- Y6Sb2ON (Fm-3m): ML-r2SCAN+rVV10 real part of the dielectric function at 633 nm -3
- Ti2AuC (Cmcm): ML-r²SCAN real part of the dielectric function at 633 nm 3